Machine-learning estimates, not calculations

alpha-quartz SiO2 in P3221, nearest-neighbour configuration of a single C atom replacing O and As at a site normally held by O; estimated HSE06 (remark: shallow levels aren't counted); position of the +2/+1 level above the VBM: 1.56 eV
4H-SiC in P63mc, Mg on the Si sublattice and one N atom in an interstitial position side by side; ML-HSE06 (remark: shallow levels aren't counted); -1/-2 thermodynamic level (from VBM): 2.43 eV
alpha-Al2O3, W_Al-Cu_i complex; ML-predicted HSE06 (remark: shallow levels aren't counted); transition level above valence band (+1/0): 5.76 eV
monoclinic HfO2, La on the Hf sublattice as a nearest neighbour of a single Se atom replacing O; ML-predicted HSE06 (remark: shallow levels aren't counted); +7/+5 ionization level above the VBM: 0.28 eV
diamond, Al substituting for C directly beside one Se atom in place of a host C atom; estimated HSE06 (remark: shallow levels aren't counted); transition level for +1/0 relative to the VBM: 3.99 eV
zinc-blende InP, Mo on In's site next to P on In's site; ML-estimated HSE06 (remark: shallow levels aren't counted); +2/+1 ionization level above the VBM: 0.7 eV
Hf0.5Zr0.5O2 in hafnia's polar orthorhombic form, with Hf and Zr in alternate (001) planes, Ge on Hf's site next to interstitial K; ML-predicted HSE06 (remark: shallow levels aren't counted); position of the +1/-1 level above the VBM: 4.06 eV
c-Si, single Te atom replacing Si with the Cu interstitial as its nearest neighbour; surrogate HSE06 (remark: shallow levels aren't counted); +2/+1 ionization level above the VBM: 0.32 eV
wurtzite GaN, Zr_Ga-Fe_i complex; estimated HSE06 (remark: shallow levels aren't counted); +3/+2 level relative to the VBM: 0.39 eV
rhombohedral perovskite LaAlO3, nearest-neighbor pair of Sr in place of one Al atom and Li on the La site; ML-HSE06 (remark: shallow levels aren't counted); E(-2/-3) − E_VBM: 1.56 eV
B4 ZnO, P_O-Sn_Zn complex; ML-HSE06 (remark: shallow levels aren't counted); transition level above valence band (+2/+1): 0.36 eV
monoclinic ZrO2, gallium atom occupying a zirconium site beside barium on the zirconium site; estimated HSE06 (remark: shallow levels aren't counted); -1/-3 charge-state transition energy above the VBM: 2.21 eV
rutile GeO2, Si on Ge's site next to interstitial Mn; estimated HSE06 (remark: shallow levels aren't counted); +2/+1 level, VBM-referenced: 2.44 eV
rock-salt MgO, nearest-neighbor pair of interstitial N and a Ge atom occupying a Mg site; ML-HSE06 (remark: shallow levels aren't counted); transition level above valence band (-1/-2): 6.52 eV
bixbyite Y2O3, missing yttrium atom beside phosphorus at an oxygen site; surrogate HSE06 (remark: shallow levels aren't counted); location of ε(-1/-2) above the valence band edge: 3.52 eV
zinc-blende ZnTe, Ga occupying one Zn site and the Mn-on-Zn substitution on neighbouring sites; ML-estimated HSE06 (remark: shallow levels aren't counted); thermodynamic charge transition level (+1/0) from the valence band: 1.08 eV